Surrogate-model predictions

K (110)/C (111) (diamond type) by estimated r²SCAN+rVV10 (remark: this method failed its lab check) -> work of separation 0.77 J m⁻²
orthorhombic MoGe₂ (001)/rhombohedral BaNiF₆ (11-20) junction by estimated r²SCAN+rVV10 (remark: this method failed a lab check: work of separation) -> work of separation 2.6 J m⁻²
Pmmn Cu3Al(100) on P6/mmm SrPd5(11-21) by estimated r²SCAN+rVV10 -> work of separation 3.21 J m⁻²
orthorhombic FeAl₆ (001)/hexagonal NbSi₂ (10-10) junction by estimated r²SCAN+rVV10 -> work of separation 3.16 J m⁻²
cubic CdS (110)/orthorhombic Zn₂SnO₄ (010) [spinel (110)] junction by estimated r²SCAN+rVV10 -> work of separation 1.4 J m⁻²
I41md TaAs(001) on Im-3m Li(100) by estimated r²SCAN+rVV10 -> work of separation 1.45 J m⁻²
tetragonal Y₂BiO₂ (101)/orthorhombic MoGe₂ (001) junction by estimated r²SCAN+rVV10 -> work of separation 1.55 J m⁻²
hexagonal Ti₂AlC (0001)/stannite-type Cu₂CdGeTe₄ (103) junction by estimated r²SCAN+rVV10 (remark: this method failed a lab check: work of separation) -> work of separation 3.21 J m⁻²
cubic ZrRh₃ (110)/P-AuBr (001) junction by estimated r²SCAN+rVV10 (remark: this method failed a lab check: work of separation) -> work of separation 1.32 J m⁻²
hexagonal Pt₂Ge (10-11)/monoclinic HgCdO₂ (100) junction by estimated r²SCAN+rVV10 (remark: this method failed a lab check: work of separation) -> work of separation 1.45 J m⁻²
Fm-3m Ir(111) on Fm-3m Au(110) by estimated r²SCAN+rVV10 -> work of separation 3.11 J m⁻²
orthorhombic Pd₇Se₄ (010)/orthorhombic Ca₂SiO₄ (100) junction by estimated r²SCAN+rVV10 (remark: this method failed a lab check: work of separation) -> work of separation 1.08 J m⁻²